{"compound": "a-Se0.62Sn0.3Ge0.08", "method": "ML-r²SCAN+rVV10", "remark": "a learned potential made the glass", "gravimetric density [g/cm^3]": 5.06}
{"compound": "LaMg3N3", "space_group": "#187", "method": "ML-r2SCAN", "bulk elastic modulus [GPa]": 119}
{"compound": "K2CdCr2O8·2H2O", "space_group": "P-1", "method": "ML-HSE06", "estimated E_g [eV]": 4.21}
{"compound": "a-C0.92Ni0.08 (mass density 3.021 g cm⁻³)", "method": "ML-r²SCAN+rVV10", "remark": "a learned potential made the glass", "E [GPa]": 597}
{"compound": "ScTaCN", "space_group": "#129", "method": "ML-r2SCAN", "plasma energy ħω_p [eV]": 5.85}
{"compound": "cubic indium phosphide (110) covered by orthorhombic germanium monosulfide (100)", "method": "ML-r²SCAN+rVV10 with HSE06 band edges", "valence band step from InP to GeS [eV]": 0.32}
{"compound": "tetragonal lanthanum oxyfluoride (100) covered by tetragonal BST50(110) [perovskite (100)], coincidence cell 2", "method": "ML-r²SCAN+rVV10 with HSE06 band edges", "valence band step from LaOF to BaSrTi2O6 [eV]": 0.07}
{"compound": "NiAg4As2PtO8", "space_group": "#193", "method": "ML-HSE06", "high-frequency dielectric constant ε_∞": 5.27}
{"compound": "1L-PtSe2/tin(101)", "method": "ML-r²SCAN+rVV10 with HSE06 band edges", "remark": "this method failed a lab check", "n-type SBH [eV]": 0.73}
{"compound": "Ag2Mg3Cl8", "space_group": "#12", "system": "Al dopant on a Mg site (AlMg)", "method": "ML-HSE06", "remark": "further charges may be stable", "(+1/0) level relative to the valence band maximum [eV]": 3.85}
{"compound": "strontium zirconate–BaZr0.5Sn0.5O3 heterointerface, coherently strained to (001)-oriented KTa0.75Nb0.25O3", "method": "an ML model of a dielectric-dependent hybrid with spin–orbit coupling", "remark": "this method failed a lab check", "valence band step from BaZr0.5Sn0.5O3 to SrZrO3 [eV]": 0.05}
{"compound": "Ba2CaV2O8", "space_group": "R-3m", "method": "ML-HSE06", "estimated E_g [eV]": 5.32}
{"compound": "BaAs3O(PO4)3", "space_group": "#11", "method": "ML-HSE06", "estimated E_g [eV]": 5.46}
{"compound": "BeSe", "space_group": "F-43m", "system": "(110) surface", "method": "ML-RPBE", "CO adsorption energy (RPBE) [eV]": -0.48}
{"compound": "V4CAs2", "space_group": "#55", "system": "(1 1 0) surface", "method": "ML-r2SCAN", "workfunction [eV]": 4.66}
{"compound": "Ra3MgTa2O9", "space_group": "#164", "method": "ML-r2SCAN", "high-frequency dielectric constant ε_∞": 4.27}
{"compound": "FeB2O4", "space_group": "#2", "system": "T = 300 K", "method": "ML-r²SCAN+U", "isotopically pure lattice thermal conductivity [W/mK]": 13.8}
{"compound": "a-Mg0.67Ti0.33Ox", "method": "ML-r2SCAN", "remark": "a learned potential made the glass", "formation energy per atom (ΔE_f) [eV atom⁻¹]": -2.91}
{"compound": "cubic cadmium selenide (111)A covered by cubic magnesium germanide (111)", "method": "ML-r²SCAN+rVV10 with HSE06 band edges", "valence band step from CdSe to Mg2Ge [eV]": 1.41}
{"compound": "Cd5V3O12F", "space_group": "#176", "method": "ML-r2SCAN", "hole eff. mass [mₑ]": 4.1}
{"compound": "cubic magnesium selenide (100) deposited on cubic rubidium fluoride (100)", "method": "ML-r²SCAN+rVV10", "remark": "this method failed a lab check", "work of separation (WoS) [J/m^2]": 0.42}
{"compound": "perovskite Mn2FeSbO6", "system": "O vacancy hopping, ion charge: 2, path: the easiest", "method": "ML-r²SCAN+U on a learned potential's paths", "migration barrier [eV]": 0.77}
{"compound": "TbEr2Al6Au6", "space_group": "#166", "method": "ML-r2SCAN", "ρ(300 K) [μΩ-cm]": 22.1}
{"compound": "Tl4SiCS6", "space_group": "#2", "method": "ML-r²SCAN and r²SCAN+rVV10", "ε_s": 21.9}